Values estimated by a neural network for materials that may not exist:

| crystal | space group | system | theory | electron work function [eV] |
|---|---|---|---|---|
| IrGe4 | P3121 | (10-12) surface | ML-r2SCAN | 4.58 |
| cubic CuGe₄Se₄S₄(100) surface | F4̄3m | - | ML-r2SCAN | 5.15 |
| orthorhombic hafnium tantalum nitride HfTa₂N₂(103) surface | Immm | - | ML-r2SCAN | 3.36 |
| cubic magnesium chromium sulfide Mg₆CrS₈(331) surface | Fm3̄m | - | ML-PBEsol | 5.52 |